Predictions of a model fitted to DFT for materials that may not exist.

| Formula | Symmetry | Method | Electron effective mass [m_e] |
|---|---|---|---|
| AlSrSiN3 | Pmn2_1 | ML-r2SCAN+rVV10 | 0.71 |
| C3Ir2Se3 | R-3 | ML-r2SCAN | 0.92 |
| Ca2ZrO4 | Pnma | ML-HSE06 with spin-orbit coupling where it matters, over all directions | 0.73 |
| Cr4PN7 | P2 | ML-r2SCAN | 1.93 |
| ScTbO3 | Pnma | ML-r2SCAN | 2.47 |
| Ta3NpCs2O12 | R-3m | ML-r2SCAN | 7.4 |
| Mn2(AsO4)(OH) | Pnnm | ML-r2SCAN+U | 0.44 |
| YLaTe3 | Pnma | ML-r2SCAN+rVV10 | 0.51 |
| NpSr2Li3S6 | C2/m | ML-r2SCAN+rVV10 | 6.3 |
| C19Br18O3 | P-1 | ML-r2SCAN+rVV10 | 4.2 |
| ordered AgInTe0.5Se1.5 | C2 | ML-r2SCAN | 0.074 |
| In2Rb3I5 | C2/m | ML-r2SCAN+rVV10 | 0.61 |
| Nb4Ir4Mn4MgO24 | P1 | ML-r2SCAN+U | 4.2 |
| ThHf5Gd4O18 | P2_12_12_1 | ML-r2SCAN | 10.4 |
| Hg8Mg7CaO16 | C2/m | ML-r2SCAN | 0.59 |
| Sb2XeF12 | P21 | ML-r2SCAN+rVV10 | 3.6 |